Values estimated by a neural network for real and hypothetical materials (not calculations)

Q: What does ML-r2SCAN+rVV10 with HSE06 band edges give for V(110) on YAlO3(100) (orthorhombic perovskite structure)?
A: The electron barrier is 2.53 eV.

Task: estimate the ML-r2SCAN+rVV10 with HSE06 band edges result for TiN(001) on AlF3(11−20) (rhombohedral trifluoride structure).
Answer: electron barrier 1.51 eV

Q: What does ML-r2SCAN+rVV10 with HSE06 band edges give for Co(0001) on an Al2SiO5(001) (andalusite type) substrate?
A: The electron barrier is 3.65 eV.

Q: What does ML-r2SCAN+rVV10 with HSE06 band edges give for Pd(001) on a ThO2(111) (fluorite type) substrate?
A: The electron barrier is 3.06 eV.

Q: What does ML-r2SCAN+rVV10 with HSE06 band edges give for Rh(111) on a SnO2(100) (rutile type) substrate?
A: The electron barrier is 0.20 eV.

Task: estimate the ML-r2SCAN+rVV10 with HSE06 band edges result for TiN(001) on a ScN(001) (rock salt type) substrate.
Answer: electron barrier -0.39 eV

Task: estimate the ML-r2SCAN+rVV10 with HSE06 band edges result for Os(0001) on YVO4(100) (zircon structure).
Answer: electron barrier 0.59 eV

Task: estimate the ML-r2SCAN+rVV10 with HSE06 band edges result for Zr(0001) on a LaGaO3(010) (orthorhombic perovskite type) substrate.
Answer: electron barrier 1.81 eV

Q: What does ML-r2SCAN+rVV10 with HSE06 band edges give for Zr(0001) on a SnO2(110) (rutile type) substrate?
A: The electron barrier is -0.45 eV.

Task: estimate the ML-r2SCAN+rVV10 with HSE06 band edges result for Al(111) on a Ta3N5(011) (pseudobrookite type) substrate.
Answer: electron barrier 0.08 eV

Q: What does ML-r2SCAN+rVV10 with HSE06 band edges give for Cu3Au(111) on NaF(001) (rock salt structure)?
A: The electron barrier is 4.28 eV.

Task: estimate the ML-r2SCAN+rVV10 with HSE06 band edges result for Os(0001) on ZrO2(001) (tetragonal zirconia structure).
Answer: electron barrier 1.78 eV

Task: estimate the ML-r2SCAN+rVV10 with HSE06 band edges result for Ti(0001) on a Sr-ended SrHfO3(010) (orthorhombic perovskite type) substrate.
Answer: electron barrier 1.14 eV

Q: What does ML-r2SCAN+rVV10 with HSE06 band edges give for Zr(0001) on an Al2O3(11−20) (corundum structure) substrate?
A: The electron barrier is 2.76 eV.

Q: What does ML-r2SCAN+rVV10 with HSE06 band edges give for Cu(111) on a KBr(110) (rock salt type) substrate?
A: The electron barrier is 2.30 eV.

Task: estimate the ML-r2SCAN+rVV10 with HSE06 band edges result for TiAl(101) on SrO-ended SrTiO3(001) (cubic perovskite structure).
Answer: electron barrier 0.04 eV